Estimates, from a fitted model

Columns: ML-estimated atomic volume [Å³]; ML-estimated bulk modulus [GPa]; ML-estimated formation enthalpy [eV/atom]
TbTe₂S 26.4, 53, -1.3
AgRu(MoO₄)₂ 12.43, 110, -1.5
Ba₂Hg₂OF₆ 17.01, 65, -2.7
LuGaCu 17.86, 100, -0.53
GdSbIr 21.6, 120, -0.9
In₂MoW₂O₁₀ 11.98, 170, -2.0
Co2Al3Si3H3O14 9.47, 130, -2.6
SmIrSi₃ 17.20, 130, -0.8
V3MnN 11.55, 210, -0.60
Ho₆CrS₁₂ 20.7, 80, -2.0
DyGd₃Sb₅ 27.5, 69, -1.1
CuTe₀.₇Cr₁.₃S₄ 18.51, 72, -0.56
Na5Mo8PH6O32 13.06, 39, -1.9
CsZrBr₄ 34.6, 12, -1.9
La₆OsBr₁₀ 34.4, 24, -1.9
LaMgZn₂ 22.4, 54, -0.34
Ba₃Ho₄S₉ 26.6, 60, -2.4
H₂Li₆Fe₂ClF 12.06, 41, -1.0
Tm₂CdIn₂Ag₂Se₈ 26.0, 50, -1.0
Sr₂SmAl₃S₈ 23.6, 45, -1.9
YBTi₃ 17.49, 100, -0.32
rhombohedral AuBrO (R3̄) 20.9, 39, -0.09
ZnTe₄Ag₂Ge 29.6, 42, -0.21
Cu₂CoAs 12.44, 130, -0.08